A fitted model's guesses for materials that may not exist (not calculations).

ML-r²SCAN predicts that the monoclinic Hf<sub>6</sub>KCsO<sub>13</sub> (100) surface [#8] has a surface energy of 0.65 J/m2.
ML-HSE gives amorphous Si67Ti33 oxide (remark: a learned potential made the glass) a predicted electronic gap counting tail states of 4.77 eV.
ML-r²SCAN predicts that Bi3Pt on amorphous HfO2 with 2 O/nm² between them (remark: a learned potential made the glass; this method failed a lab check) has a WF_eff of 4.81 eV.
ML-r²SCAN predicts that the monoclinic La<sub>3</sub>CoPt<sub>2</sub>Ir<sub>2</sub>K<sub>2</sub> (010) surface [#5] has a ΔE_O* (r2SCAN) of -1.14 eV.
ML-r²SCAN gives the orthorhombic Al<sub>7</sub>Rb<sub>3</sub> (201) surface [#65] an electron work function of 2.69 eV.
ML-r²SCAN predicts that orthorhombic NiCuO<sub>3</sub> [#44] has a free-carrier plasma frequency of 1.70 eV.
ML-r2SCAN+rVV10 with HSE06 band edges gives P-4m2 InGaAs2(100) [zincblende (110)] on P63/mmc MoSe2(0001) a VBO (InGaAs<sub>2</sub> − MoSe<sub>2</sub>) of 0.39 eV.
ML-r2SCAN with HSE06's shift gives a-Ge<sub>31</sub>Te<sub>40</sub>Se<sub>29</sub> (remark: a learned potential made the glass; this method failed a lab check) a predicted Tauc gap energy E<sub>T</sub> of 0.80 eV.
ML-r²SCAN gives a-In<sub>0.77</sub>Al<sub>0.23</sub>O<sub>0.462</sub>N<sub>0.692</sub> (remark: a learned potential made the glass) a static relative permittivity ε<sub>r</sub> of 17.5.
ML-r²SCAN predicts that BaPdIn [Pbcm] has a bulk modulus B of 43.6 GPa.
ML-r²SCAN gives tetragonal Ag<sub>4</sub>LaCaSi<sub>4</sub> [#123] a predicted energy band gap of 0.00 eV.
ML-r2SCAN+rVV10 gives a hexagonal Hf<sub>3</sub>Al<sub>3</sub>C<sub>5</sub> (0001)/GaSe (0001) (P6<sub>3</sub>/mmc) stack (remark: this method failed a lab check) a work of separation W<sub>sep</sub> of 0.95 J/m2.
ML-HSE predicts that an As-for-Se substitution in orthorhombic AgRbSe<sub>4</sub> [#19] (remark: further charges may be stable) has a charge-state transition level (-/0) referenced to the VBM of 1.07 eV.
ML-r2SCAN+rVV10 with HSE06 band edges predicts that the Nb (110)–Li<sub>2</sub>CO<sub>3</sub> (001) interface has an n-type Schottky barrier height of 2.72 eV.
ML-HSE06 + spin-orbit coupling predicts that Ge<sub>0.03125</sub>Si<sub>0.96875</sub>/Ge<sub>0.1875</sub>Si<sub>0.8125</sub> grown on In<sub>0.75</sub>Ga<sub>0.25</sub>As(001) (remark: this method failed a lab check) has a CBO (Si<sub>0.8125</sub>Ge<sub>0.1875</sub> − Si<sub>0.96875</sub>Ge<sub>0.03125</sub>) of 0.09 eV.
ML-r²SCAN predicts that the (111) surface of Ti3Mo2Ga6 [Pmmn] has a surface energy of 1.86 J/m2.